Surrogate-model predictions

[ML-predicted r2SCAN+rVV10] P-62m Pt2Ge(10-11) on R-3m PdCoO2(01-12): work of separation = 1.9 J/m²
[ML-predicted r2SCAN+rVV10] rhombohedral aluminum carbide (0001) with a cubic barium magnesium tungstate (111) overlayer: work of separation = 1.1 J/m²
[ML-predicted r2SCAN+rVV10] tetragonal pentatantalum trisilicide (110) with a cubic silver (110) overlayer: work of separation = 2.9 J/m²
[ML-predicted r2SCAN+rVV10] tetragonal CoPt (001) with a hexagonal Ta₂AlC (0001) overlayer: work of separation = 6 J/m²
[ML-predicted r2SCAN+rVV10] Pn-3m SiC2N4(100) on I4/mmm Na4OI2(001): work of separation = 0.4 J/m²
[ML-predicted r2SCAN+rVV10] orthorhombic dicobalt silicide (101) with a hexagonal carbon (0001) overlayer: work of separation = 0.8 J/m²
[ML-predicted r2SCAN+rVV10] tetragonal lanthanum oxychloride (001) with a tetragonal magnesium germanium arsenide (100) overlayer: work of separation = 0.6 J/m²
[ML-predicted r2SCAN+rVV10] Cu₃Au (111) in contact with quartz-type germanium dioxide (0001) (remark: this method failed a lab check: a work of adhesion's change between two substrates): work of separation = 0.6 J/m²